Output of a DFT surrogate for known or invented materials

MnAlF7 (P21); ML-r²SCAN+U; hole effective mass mh* 15 mₑ